Neural-network predictions for known or invented materials (not calculations)

When CsNp(PO₄)₂ (space group P3̄) is calculated with ML-r2SCAN+U, the mean field temperature is 6.4 K.